Approximate values from a learned model for real and hypothetical materials

* CdFe3CuSi3 (R-3): ML-r²SCAN energy of formation -0.03 eV per atom